Approximate values from a learned model for possibly hypothetical materials.

| Compound | Space group | Method | Bandgap (r2SCAN, SOC included) [eV] |
|---|---|---|---|
| monoclinic C12H12I2O4Mg2 | C2/c | ML-r2SCAN + spin-orbit coupling | 3.64 |
| cubic B3Bi5O12 | I-43m | ML-r2SCAN + spin-orbit coupling | 3.26 |
| K2Sr3Si3O10 | Pn-3 | ML-r2SCAN + spin-orbit coupling | 5.10 |
| tetragonal BaCaTl8Te3O3 | I4/m | ML-r2SCAN + spin-orbit coupling | 0.73 |
| rhombohedral BaZn6SnO8 | R-3m | ML-r2SCAN + spin-orbit coupling | 1.25 |
| monoclinic N10H12O4S | P2_1 | ML-r2SCAN + spin-orbit coupling | 4.63 |
| monoclinic NaP2AsO8 | Cc | ML-r2SCAN + spin-orbit coupling | 3.79 |
| orthorhombic Ca3O2(TeO4) | Cmc2_1 | ML-r2SCAN + spin-orbit coupling | 3.02 |
| trigonal Rb2IrAuH6 | P-3m1 | ML-r2SCAN + spin-orbit coupling | 2.40 |
| Pt2TiO6 | P-31m | ML-r2SCAN + spin-orbit coupling | 1.09 |
| monoclinic GeH3I | P2_1/c | ML-r2SCAN + spin-orbit coupling | 3.72 |
| orthorhombic MgGa4S7 | Pmn2_1 | ML-r2SCAN + spin-orbit coupling | 3.05 |
| orthorhombic MgH4C4O6 | I222 | ML-r2SCAN + spin-orbit coupling | 5.07 |
| cubic Rb4BaHg3F12 | Im-3m | ML-r2SCAN + spin-orbit coupling | 1.85 |
| orthorhombic La3YAt4O4 | P222_1 | ML-r2SCAN + spin-orbit coupling | 2.30 |
| PTe | C2 | ML-r2SCAN + spin-orbit coupling | 0.91 |
| tetragonal Cs2KScF6 | P4/n | ML-r2SCAN + spin-orbit coupling | 7.68 |
| orthorhombic Br2S3 | Cmc2_1 | ML-r2SCAN + spin-orbit coupling | 1.97 |
| orthorhombic BaCa2CdS4 | Cmcm | ML-r2SCAN + spin-orbit coupling | 2.62 |
| C10H14MgN4Te8 | P-1 | ML-r2SCAN + spin-orbit coupling | 0.95 |
| monoclinic Na3NpPu2Se6 | C2/m | ML-r2SCAN + spin-orbit coupling | 0.50 |
| rhombohedral C18H48Si4As | R3 | ML-r2SCAN + spin-orbit coupling | 4.47 |
| orthorhombic NaAc4AlO8 | Cmmm | ML-r2SCAN + spin-orbit coupling | 3.43 |
| tetragonal Ag2BeF4 | P4/mmm | ML-r2SCAN + spin-orbit coupling | 1.81 |